Learned estimates of DFT results for known or invented materials (not calculations).

When Nb3SeBr7 in bilayer form is calculated with ML-r2SCAN+rVV10 (remark: this method failed a lab check), the work of separation is 0.25 J/m².
We ran ML-r²SCAN on the (10-10) surface of hexagonal CaNbSi3 (P63/mmc) and found that its work function is 3.8 eV.
When tetragonal BeAl2Se4 (I-4) (temperature: 300) is calculated with ML-r²SCAN, the mean lattice thermal conductivity with one isotope of each element at 300 K by the Boltzmann equation in r2SCAN is 17 W/(m K).
When monoclinic BiV2O5 (P21/c) is calculated with ML-r2SCAN+U, the hole mass is 5 m_e.
We ran ML-r²SCAN on CuZnCr4S8 (F-43m) and found that its estimated band gap is 0.0 eV.
When the β-AlxIn1−xGaO3 (x = 0.5)/β-AlGaO3 interface, (010) orientation, at the in-plane lattice constant of β-Al1.5In0.5O3 is calculated with an ML model of a dielectric-dependent hybrid + spin-orbit coupling (remark: this method failed a lab check), the hole barrier from the first layer into the second is 0.2 eV.
When monoclinic Zr2O3Te (P21/c) is calculated with ML-r2SCAN+rVV10, the hole mass is 0.6 m_e.
When non-crystalline Hf0.7Si0.21Nb0.09O0.65N0.93 is calculated with ML-r²SCAN (remark: a learned potential made the glass), the static dielectric constant is 22.
We ran ML-HSE06 on non-crystalline Ge49Te26Si18S7 (remark: a learned potential made the glass) and found that its estimated gap without tail states is 1.5 eV.
We ran ML-r2SCAN+rVV10 on MgCd2Te2S (P3m1) and found that its hole mass is 0.6 m_e.
We ran ML-HSE06 on a Na_Ca center in α-CaF2 (remark: further charges may be stable) and found that its transition level above valence band (0/-1) is 1.2 eV.
When Zn4TiCu (P4/mmm) is calculated with ML-r²SCAN, the plasma frequency is 5.1 eV.